Estimates for ideal, clean interfaces

| formula | theory | remark | ideal work of separation [J/m²] |
|---|---|---|---|
| C15 HfMo2(110) on bcc Li(100) | surrogate r2SCAN+rVV10 | - | 2.1 |
| P63/mcm Zr5Si3(0001) on R-3m PtTe(0001) | surrogate r2SCAN+rVV10 | - | 2.1 |
| hexagonal NiAs(10-10) on hexagonal Li3P(0001) | surrogate r2SCAN+rVV10 | this method failed a lab check: work of separation | 1 |
| cubic TaC(100) on rhombohedral LaCuO2(01-12) | surrogate r2SCAN+rVV10 | this method failed a lab check: work of separation | 1.3 |
| cubic YPd3(111) on trigonal Er2O2Se(0001) | surrogate r2SCAN+rVV10 | this method failed a lab check: work of separation | 1.5 |
| tetragonal Zr3Te(110) on ilmenite-type CaSnO3(10-14) | surrogate r2SCAN+rVV10 | this method failed a lab check: work of separation | 2.8 |
| hexagonal Sm(0001) on cubic SnF3(100) | surrogate r2SCAN+rVV10 | this method failed a lab check: work of separation | 3.6 |
| hcp Er(10-10) on tetragonal BaTiO3(100) | surrogate r2SCAN+rVV10 | this method failed a lab check: work of separation | 3.1 |
| hexagonal ZrB2(10-11) on SiO2(100) (I-42d) | surrogate r2SCAN+rVV10 | this method failed a lab check: work of separation | 2.4 |
| tetragonal CdZnTe2(100) [zincblende (110)] on cubic ZnAl2O4(100) | surrogate r2SCAN+rVV10 | - | 0.9 |
| cubic TmAu(100) on hexagonal NiSb(10-10) | surrogate r2SCAN+rVV10 | - | 2.4 |
| delafossite PtCoO2(01-12) on cubic BP(111)A | surrogate r2SCAN+rVV10 | this method failed a lab check: work of separation | 2.3 |
| Pbcm PbO(100) on R-3m RbYS2(10-14) | surrogate r2SCAN+rVV10 | - | 0.3 |
| Pm-3m ZrIr3(111) on R-3c TeO3(0001) | surrogate r2SCAN+rVV10 | this method failed a lab check: work of separation | 4.5 |
| α-V2C(110) on monoclinic NbSe3(001) | surrogate r2SCAN+rVV10 | - | 3.8 |
| trigonal Co2AlSi2(0001) on M'-GdTaO4(010) | surrogate r2SCAN+rVV10 | this method failed a lab check: work of separation | 1 |
| tetragonal Co2B(211) on cubic C(110) | surrogate r2SCAN+rVV10 | this method failed a lab check: work of separation | 4.5 |
| La(111)–Ta-terminated TaB2(0001) interface | surrogate r2SCAN+rVV10 | this method has passed no lab check, and failed one on pairs that react | 3.1 |
| Fm-3m ScB12(100) on P43212 ZnP2(001) | surrogate r2SCAN+rVV10 | this method failed a lab check: work of separation | 2.5 |
| hexagonal Co(0001) on monoclinic TaON(11-1) | surrogate r2SCAN+rVV10 | this method failed a lab check: work of separation | 2.1 |
| Ce(111)–RuB2(110) interface | surrogate r2SCAN+rVV10 | this method has passed no lab check, and failed one on pairs that react | 3.8 |
| P63/mmc AuSn(10-11) on Fd-3m LuIr2(110) | surrogate r2SCAN+rVV10 | - | 3.1 |
| rhombohedral Ni3Se2(10-11) on rhombohedral KHoS2(10-14) | surrogate r2SCAN+rVV10 | this method failed a lab check: work of separation | 1 |
| delafossite CuCrO2(01-12) on cubic KZnF3(110) | surrogate r2SCAN+rVV10 | - | 0.8 |
| tetragonal Ti2N(110) on rocksaline MgMoN2(0001) | surrogate r2SCAN+rVV10 | this method failed a lab check: work of separation | 3 |
| hexagonal Zr3Al3C5(0001) on hexagonal Ta5N6(0001) | surrogate r2SCAN+rVV10 | - | 2.8 |
| cubic YP(100) on hexagonal Zn(0001) | surrogate r2SCAN+rVV10 | - | 1.1 |
| hexagonal NiAs(10-10) on fcc Co(100) | surrogate r2SCAN+rVV10 | - | 2.8 |
| Fm-3m NaCl(100) on R-3m NaLuS2(0001) | surrogate r2SCAN+rVV10 | - | 0.4 |
| trigonal CaI2(0001) on rhombohedral CdCl2(0001) | surrogate r2SCAN+rVV10 | - | 0.2 |
| NiAl(110)–MgF2(101) interface | surrogate r2SCAN+rVV10 | this method failed a lab check: a work of adhesion's change between two substrates | 0.5 |
| rhombohedral BaTiF6(11-20) on tetragonal PtS(110) | surrogate r2SCAN+rVV10 | - | 0.3 |